ML-DFT (r2SCAN) predicts that orthorhombic PaNp$_{2}$S$_{6}$ (Immm) has a vibrational free energy (600 K) of -150 meV/atom.